1. amorphous Si₀.₄₆Al₀.₄₁Sr₀.₁₃O₁.₆₆₅: ML-r²SCAN with HSE06's shift (remark: a learned potential made the glass; this method failed a lab check) predicted Tauc optical gap 6.34 eV
2. amorphous Ge₂₇S₄₄Te₂₉: ML-r²SCAN with HSE06's shift (remark: a learned potential made the glass; this method failed a lab check) predicted Tauc optical gap 1.14 eV
3. amorphous Al₀.₅La₀.₂₅Bi₀.₁₃Zr₀.₁₂O₁.₅₆: ML-r²SCAN with HSE06's shift (remark: a learned potential made the glass; this method failed a lab check) predicted Tauc optical gap 4.35 eV
4. amorphous Ga52Sb43W5 oxide: ML-r²SCAN with HSE06's shift (remark: a learned potential made the glass; this method failed a lab check) predicted Tauc optical gap 3.32 eV
5. amorphous Si70B19Zr11 oxynitride with 71% N: ML-r²SCAN with HSE06's shift (remark: a learned potential made the glass; this method failed a lab check) predicted Tauc optical gap 3.65 eV
6. amorphous SrYOxNy (Sr:Y = 90:10, O:N = 73:27): ML-r²SCAN with HSE06's shift (remark: a learned potential made the glass; this method failed a lab check) predicted Tauc optical gap 2.45 eV
7. amorphous As₂₅Ge₁₆Se₅₉: ML-r²SCAN with HSE06's shift (remark: a learned potential made the glass; this method failed a lab check) predicted Tauc optical gap 1.64 eV
8. amorphous Bi₀.₈Sr₀.₂O₁.₄: ML-r²SCAN with HSE06's shift (remark: a learned potential made the glass; this method failed a lab check) predicted Tauc optical gap 2.97 eV
9. amorphous Al₀.₉Si₀.₁O₁.₅₅: ML-r²SCAN with HSE06's shift (remark: a learned potential made the glass; this method failed a lab check) predicted Tauc optical gap 5.68 eV
10. amorphous Ba₂₃Ga₅₇Se₂₀: ML-r²SCAN with HSE06's shift (remark: a learned potential made the glass; this method failed a lab check) predicted Tauc optical gap 1.54 eV
11. amorphous HfAlZrOxNy (Hf:Al:Zr = 49:29:22, O:N = 54:46): ML-r²SCAN with HSE06's shift (remark: a learned potential made the glass; this method failed a lab check) predicted Tauc optical gap 3.39 eV
12. amorphous Hf₀.₆₉Al₀.₁₆Zr₀.₁₅O₁.₉₂: ML-r²SCAN with HSE06's shift (remark: a learned potential made the glass; this method failed a lab check) predicted Tauc optical gap 5.40 eV
13. amorphous Hf oxynitride with 60% N: ML-r²SCAN with HSE06's shift (remark: a learned potential made the glass; this method failed a lab check) predicted Tauc optical gap 3.04 eV
14. amorphous SiYAlOxNy (Si:Y:Al = 62:22:16, O:N = 95:5): ML-r²SCAN with HSE06's shift (remark: a learned potential made the glass; this method failed a lab check) predicted Tauc optical gap 6.07 eV
15. amorphous ZrAlYOxNy (Zr:Al:Y = 84:9:7, O:N = 50:50): ML-r²SCAN with HSE06's shift (remark: a learned potential made the glass; this method failed a lab check) predicted Tauc optical gap 3.05 eV
16. amorphous In₀.₆₃Mg₀.₃₇O₁.₃₁₅: ML-r²SCAN with HSE06's shift (remark: a learned potential made the glass; this method failed a lab check) predicted Tauc optical gap 2.41 eV
17. amorphous Ta₀.₆₉W₀.₁₉Si₀.₁₂O₂.₅₃₅: ML-r²SCAN with HSE06's shift (remark: a learned potential made the glass; this method failed a lab check) predicted Tauc optical gap 4.34 eV
18. amorphous Na₀.₄₅Si₀.₃₇Zr₀.₁P₀.₀₈O₁.₃₆₅: ML-r²SCAN with HSE06's shift (remark: a learned potential made the glass; this method failed a lab check) predicted Tauc optical gap 5.83 eV
19. amorphous Si51Al22Sr21B6 oxide: ML-r²SCAN with HSE06's shift (remark: a learned potential made the glass; this method failed a lab check) predicted Tauc optical gap 6.49 eV
20. amorphous Si₀.₆₁B₀.₃Al₀.₀₉O₁.₈₀₅: ML-r²SCAN with HSE06's shift (remark: a learned potential made the glass; this method failed a lab check) predicted Tauc optical gap 7.80 eV
21. amorphous Si50B42Y8 oxynitride with 30% N: ML-r²SCAN with HSE06's shift (remark: a learned potential made the glass; this method failed a lab check) predicted Tauc optical gap 5.23 eV
22. amorphous N8Se64Ti28: ML-r²SCAN with HSE06's shift (remark: a learned potential made the glass; this method failed a lab check) predicted Tauc optical gap 1.60 eV
23. amorphous SiPOxNy (Si:P = 65:35, O:N = 75:25): ML-r²SCAN with HSE06's shift (remark: a learned potential made the glass; this method failed a lab check) predicted Tauc optical gap 5.83 eV
24. amorphous Si63La13Na14Ca10 oxide: ML-r²SCAN with HSE06's shift (remark: a learned potential made the glass; this method failed a lab check) predicted Tauc optical gap 6.54 eV